At the ML-r2SCAN+rVV10 level, NiZnTe2 in R3m, rhombohedral shows an average linear thermal expansion coefficient at 300 K of 9.2 ppm/°C.
At the ML-r2SCAN, quasi-harmonic to first order level, Sc3Ir4Si4 in Immm, orthorhombic shows an αV/3 at 300 K (r2SCAN) of 7.9 ppm/°C.
According to ML-r2SCAN+rVV10, quasi-harmonic to first order, Mg2SiO4 in Pnma, orthorhombic has an αV/3 at 300 K (r2SCAN) of 8.8 ppm/°C.
At the ML-r2SCAN, quasi-harmonic to first order level, TiSrRh2 in P4/mmm, tetragonal shows an αV/3 at 300 K (r2SCAN) of 11.7 ppm/°C.
According to ML-r2SCAN, quasi-harmonic to first order, Ta3WNS in P4mm, tetragonal has an αV/3 at 300 K (r2SCAN) of 6.7 ppm/°C.
According to ML-r2SCAN, quasi-harmonic to first order, Hf3BN2 in Cmcm has an αV/3 at 300 K (r2SCAN) of 6.2 ppm/°C.
According to ML-r²SCAN, B8BiAs7 in F-43m, cubic has an average linear thermal expansion coefficient at 300 K of 4.7 ppm/°C.
At the ML-r2SCAN+rVV10 level, Ga4BiAs3 in P-43m, cubic shows an average linear thermal expansion coefficient at 300 K of 6.8 ppm/°C.
According to ML-r2SCAN, quasi-harmonic to first order, SrBiVO5 in P1, triclinic has an αV/3 at 300 K (r2SCAN) of 11.4 ppm/°C.
According to ML-r2SCAN, quasi-harmonic to first order, Hf2V5Ni3 in R-3m, rhombohedral has an αV/3 at 300 K (r2SCAN) of 8.4 ppm/°C.
At the ML-r2SCAN, quasi-harmonic to first order level, Rb2Na9Re4F31 in P2_12_12_1, orthorhombic shows an αV/3 at 300 K (r2SCAN) of 29.8 ppm/°C.
According to ML-r2SCAN, quasi-harmonic to first order, Hf3Mg6BN9 in I4_1/amd, tetragonal has an αV/3 at 300 K (r2SCAN) of 9.3 ppm/°C.
At the ML-r²SCAN level, V5Se4 in C2/m, monoclinic shows an average linear thermal expansion coefficient at 300 K of 12.8 ppm/°C.
According to ML-r²SCAN, CoPt3 in Pm-3m, cubic has an average linear thermal expansion coefficient at 300 K of 10.4 ppm/°C.
At the ML-r²SCAN level, C16H15BrN2O in P-1 shows an average linear thermal expansion coefficient at 300 K of 21.8 ppm/°C.
At the ML-r2SCAN, quasi-harmonic to first order level, YNdO3 in Pnma, orthorhombic shows an αV/3 at 300 K (r2SCAN) of 8.4 ppm/°C.
According to ML-r2SCAN+U, IrSb2O5 in Cc, monoclinic has an average linear thermal expansion coefficient at 300 K of 6.7 ppm/°C.
At the ML-r2SCAN, quasi-harmonic to first order level, RuSiO4 in I41/a shows an αV/3 at 300 K (r2SCAN) of 4.0 ppm/°C.
At the ML-r2SCAN, quasi-harmonic to first order level, Sc2NbAlC2 in P6_3/mmc, hexagonal shows an αV/3 at 300 K (r2SCAN) of 7.4 ppm/°C.
According to ML-r2SCAN+rVV10, GeV4Se4S4 in P3m1, trigonal has an average linear thermal expansion coefficient at 300 K of 10.9 ppm/°C.
According to ML-r2SCAN, quasi-harmonic to first order, Y3C4Ga4 in I-43m, cubic has an αV/3 at 300 K (r2SCAN) of 8.2 ppm/°C.
According to ML-r²SCAN, Zn8Se7Te in F-43m, cubic has an average linear thermal expansion coefficient at 300 K of 8.2 ppm/°C.
At the ML-r2SCAN+rVV10 level, Sb2O in P-3m1, trigonal shows an average linear thermal expansion coefficient at 300 K of 15.0 ppm/°C.
According to ML-r2SCAN, quasi-harmonic to first order, GaMoN in P4/nmm has an αV/3 at 300 K (r2SCAN) of 7.8 ppm/°C.
At the ML-r2SCAN, quasi-harmonic to first order level, NiCu5 in Cm, monoclinic shows an αV/3 at 300 K (r2SCAN) of 14.2 ppm/°C.
According to ML-r²SCAN, HfTi7C8 in Cm, monoclinic has an average linear thermal expansion coefficient at 300 K of 6.3 ppm/°C.
According to ML-r²SCAN, MgSiAs2 in I-42d, tetragonal has an average linear thermal expansion coefficient at 300 K of 5.0 ppm/°C.
At the ML-r2SCAN+rVV10, quasi-harmonic to first order level, Cr4SiSe8 in F-43m, cubic shows an αV/3 at 300 K (r2SCAN) of 9.9 ppm/°C.
According to ML-r2SCAN, quasi-harmonic to first order, Cd2ZnTe2S in Cmc2_1, orthorhombic has an αV/3 at 300 K (r2SCAN) of 6.8 ppm/°C.
According to ML-r2SCAN, quasi-harmonic to first order, Ni3RhBeIn5 in Immm has an αV/3 at 300 K (r2SCAN) of 14.7 ppm/°C.
According to ML-r2SCAN+rVV10, Li4Ge3Bi6TeSe18 in P1, triclinic has an average linear thermal expansion coefficient at 300 K of 15.8 ppm/°C.
According to ML-r²SCAN, K2Nb6P3S6 in Pmc2_1, orthorhombic has an average linear thermal expansion coefficient at 300 K of 10.7 ppm/°C.